Within ML-r2SCAN, CdZr2O2 (I4/mmm, #139) is found to have a total density of states (TDOS) at E_F of 0.392 per eV per atom.